Estimates for ideal, clean interfaces

PdSb2(100) (Pa-3) with a ThTe(110) (Pm-3m) overlayer by ML-predicted r²SCAN+rVV10 => ideal work of separation (W_sep) 1.67 J/m^2
W(100) (Im-3m) with a Nb21S8(110) (I4/m) overlayer by ML-predicted r²SCAN+rVV10 => ideal work of separation (W_sep) 5.76 J/m^2
Ru5Si3(110) (Pbam) with a Dy(0001) (P6_3/mmc) overlayer by ML-predicted r²SCAN+rVV10 => ideal work of separation (W_sep) 4.2 J/m^2
P63/mmc Tc(0001) on F-43m GaAs(111)B by ML-predicted r²SCAN+rVV10 (remark: this method failed a lab check: work of separation) => ideal work of separation (W_sep) 2.99 J/m^2
Rb2Te(111) (Fm-3m) with a SrCO3(001) (Pnma) overlayer by ML-predicted r²SCAN+rVV10 => ideal work of separation (W_sep) 0.61 J/m^2
SrAgP(0001) (P6_3/mmc) with a Cu(100) (Fm-3m) overlayer by ML-predicted r²SCAN+rVV10 (remark: this method failed a lab check: work of separation) => ideal work of separation (W_sep) 1.95 J/m^2
Ru(10-11) (P6_3/mmc) with a ZrTe(10-10) (P-6m2) overlayer by ML-predicted r²SCAN+rVV10 => ideal work of separation (W_sep) 2.2 J/m^2
MoTe2(0001) (P6_3/mmc) with a Nb3Pt(111) (Pm-3n) overlayer by ML-predicted r²SCAN+rVV10 (remark: this method failed a lab check: work of separation) => ideal work of separation (W_sep) 1.55 J/m^2
MoO2(100) (P4_2/mnm) with a Ni5Ge3(110) (C2) overlayer by ML-predicted r²SCAN+rVV10 => ideal work of separation (W_sep) 1.14 J/m^2
Sr3Ti2O7(001) (I4/mmm) with a CoCr2O4(110) (Fd-3m) overlayer by ML-predicted r²SCAN+rVV10 => ideal work of separation (W_sep) 1.25 J/m^2
I4/mmm ZrAl3(001) on Pa-3 PdSb2(100) by ML-predicted r²SCAN+rVV10 => ideal work of separation (W_sep) 1.81 J/m^2
Zn(0001) (P6_3/mmc) with a Sb(0001) (R-3m) overlayer by ML-predicted r²SCAN+rVV10 => ideal work of separation (W_sep) 0.57 J/m^2
CuNbO3(021) (C2/m) with a NbB2(0001) (P6/mmm) overlayer by ML-predicted r²SCAN+rVV10 (remark: this method failed a lab check: work of separation) => ideal work of separation (W_sep) 3 J/m^2
NdHg(111) (Pm-3m) with a ZrB2(10-11) (P6/mmm) overlayer by ML-predicted r²SCAN+rVV10 => ideal work of separation (W_sep) 2.49 J/m^2
AlF3(01-12) (R-3c) with a LuPd(110) (Pm-3m) overlayer by ML-predicted r²SCAN+rVV10 (remark: this method failed a lab check: work of separation) => ideal work of separation (W_sep) 0.88 J/m^2
NiTe2(0001) (P-3m1) with a Pd3Te2(110) (Cmcm) overlayer by ML-predicted r²SCAN+rVV10 => ideal work of separation (W_sep) 1.03 J/m^2
VB(010) (Cmcm) with a Co(10-10) (P6_3/mmc) overlayer by ML-predicted r²SCAN+rVV10 => ideal work of separation (W_sep) 5.55 J/m^2
ZnO2H2(010) (P2_12_12_1) with a Nb(111) (Im-3m) overlayer by ML-predicted r²SCAN+rVV10 (remark: this method failed a lab check: work of separation) => ideal work of separation (W_sep) 2.55 J/m^2
BaCu2O2(001) (I4_1/amd) with an AgBr(100) (Fm-3m) overlayer by ML-predicted r²SCAN+rVV10 => ideal work of separation (W_sep) 0.94 J/m^2
Nb3Te(110) (Pm-3n) with an YNi2(100) (Fd-3m) overlayer by ML-predicted r²SCAN+rVV10 => ideal work of separation (W_sep) 3.64 J/m^2
LaPb3(110) (Pm-3m) with a ZrTe(10-10) (P-6m2) overlayer by ML-predicted r²SCAN+rVV10 => ideal work of separation (W_sep) 0.85 J/m^2
NaN3(01-12) (R-3m) with a NbSe3(10-1) (P2_1/m) overlayer by ML-predicted r²SCAN+rVV10 (remark: this method failed a lab check: work of separation) => ideal work of separation (W_sep) 0.25 J/m^2
Nb(110) (Im-3m) with a Ni3S2(01-12) (R32) overlayer by ML-predicted r²SCAN+rVV10 => ideal work of separation (W_sep) 3.68 J/m^2
Mg2NF(001) (I4_1/amd) with a Li(110) (Im-3m) overlayer by ML-predicted r²SCAN+rVV10 (remark: this method failed a lab check: work of separation) => ideal work of separation (W_sep) 0.94 J/m^2
R-3m Ba3V2O8(0001) on P3121 GeO2(10-10) by ML-predicted r²SCAN+rVV10 => ideal work of separation (W_sep) 0.61 J/m^2
MgSc2S4(100) (Fd-3m) with a Nb3Au(110) (Pm-3n) overlayer by ML-predicted r²SCAN+rVV10 (remark: this method failed a lab check: work of separation) => ideal work of separation (W_sep) 2.3 J/m^2
I-42d MgSiAs2(001) on Pnnm In4Se3(010) by ML-predicted r²SCAN+rVV10 => ideal work of separation (W_sep) 0.56 J/m^2
Ti(0001) (P6_3/mmc) with a MgAg(110) (Pm-3m) overlayer by ML-predicted r²SCAN+rVV10 => ideal work of separation (W_sep) 2.83 J/m^2
W2C(010) (Pbcn) with a Cu3Sn(100) (Pmmn) overlayer by ML-predicted r²SCAN+rVV10 => ideal work of separation (W_sep) 3.43 J/m^2
W5Si3(100) (I4/mcm) with a Nb2Se(100) (C2/m) overlayer by ML-predicted r²SCAN+rVV10 => ideal work of separation (W_sep) 2.21 J/m^2
Mo2N(001) (I4_1/amd) with a TaB2(10-12) (P6/mmm) overlayer by ML-predicted r²SCAN+rVV10 => ideal work of separation (W_sep) 4.53 J/m^2
Ta-terminated tungsten carbide-type TaN(10−11) covered by Pt(111) by ML-predicted r²SCAN+rVV10 (remark: this method has passed no lab check, and failed one on pairs that react) => separation work 5.31 J/m^2